compound	space group	method	G-modulus [GPa]
Al$_4$Ga$_4$Br$_4$Cl$_4$O$_7$	P$\bar{1}$, No. 2	ML-r2SCAN	15.5
CdSbO$_2$I	P2$_1$/m, No. 11	ML-r2SCAN	18.3
AgBiCuSbTe$_4$	P$\bar{1}$, No. 2	ML-r2SCAN+D4	17.8
YMnFeSi2	I-4m2	ML-r2SCAN	82
Zn2FeCoNi2Rh	Cm	ML-r2SCAN	68
La6Re3Pd6Pt5Au	C2/m	ML-r2SCAN	42.9
Nb2Rh2GaSb	I-42d	ML-r2SCAN	72
Ba$_6$As$_2$N	P4/nmm, No. 129	ML-r2SCAN+rVV10	14.3
BaSiZn$_2$	Cmcm, No. 63	ML-r2SCAN	31.4
Ca2Rh3Cu3B4	P2/m	ML-r2SCAN	84
Ba2ScAlTe5	Cmc21	ML-r2SCAN	16.8
Li$_3$Hg$_5$TeAuSe$_6$	P$\bar{1}$, No. 2	ML-HSE06	9.9
C$_{11}$H$_7$ClO$_3$	P$\bar{1}$, No. 2	ML-r2SCAN+rVV10	5.8
Ba$_2$Mg$_3$Sb$_{12}$Au$_9$S$_4$	P4/mmm, No. 123	ML-r2SCAN+rVV10	21.7
P9Sn	I-4m2	ML-r2SCAN	22.6
LaNbB$_4$	P6/mmm, No. 191	ML-r2SCAN	185
Sc$_2$Cu$_3$Rh$_3$	Pmmm, No. 47	ML-r2SCAN	61
Sr4LaAu5	P3	ML-r2SCAN	16.7
Nb$_2$Rh$_3$In	P4$_3$32, No. 212	ML-r2SCAN	74
Ca$_8$Fe$_9$LaB$_{36}$	R$\bar{3}$m, No. 166	ML-r2SCAN	165
Pb$_2$Ta$_5$V$_3$O$_{12}$	Cmmm, No. 65	ML-r2SCAN	92
Ca$_{12}$Y$_3$SnIr$_2$	Fmm2, No. 42	ML-r2SCAN	15.7
NaLaTe$_2$	R$\bar{3}$m, No. 166	ML-r2SCAN+rVV10	18.1
V$_5$Ge$_4$O$_{13}$H$_2$	P1, No. 1	ML-r2SCAN+rVV10	33.6
Ti2Ru3Pt3	I4/mmm	ML-r2SCAN	140
CoZn$_2$	I4/mcm, No. 140	ML-r2SCAN	56
yttrium scandate	R$\bar{3}$, No. 148	ML-r2SCAN	73
Tm$_6$Ge$_3$AsS$_2$	C2/m, No. 12	ML-r2SCAN	52
Pr$_2$MnIr$_3$	P6$_3$/mmc, No. 194	ML-r2SCAN	54
monoclinic MnCdSiO5	C2/c	ML-r2SCAN	71
Co$_{10}$GaC$_3$	Fm$\bar{3}$m, No. 225	ML-r2SCAN	89
MgPd$_2$Al$_4$	R$\bar{3}$m, No. 166	ML-PBEsol	38.2